Estimates from a network trained on simulations for known or invented materials:

TmV2SiO7 (Cm, #8) by ML-r²SCAN+U (remark: without LO-TO splitting) -> top optical phonon 953 cm-1
A15 W, dilute-limit Co incorporation by ML-r²SCAN -> heat of solution from its element 0.8 eV
TlMnInTe3 (Cm, #8) by ML-HSE -> electronic permittivity 8
YN (P4/nmm, #129), (210) slab by ML-r²SCAN+rVV10 -> surface energy 1.5 J/m2
CaWO4(112) (scheelite structure) covered by Pd(001) by ML-r²SCAN+rVV10 (remark: this method failed a lab check) -> work of separation 0.8 J/m²
RbAgMgCl4 (Pnma, #62), temperature: 300 by ML-r²SCAN -> mean lattice thermal conductivity with one isotope of each element at 300 K by the Boltzmann equation in r2SCAN 0.4 W/(m K)
Ti5Ge3N (P63/mcm, #193) by ML-r²SCAN -> phonon-limited resistivity at 300 K 63 μΩ cm
Sc4NiGe4 (C2/m) by ML-HSE -> predicted band gap 0.0 eV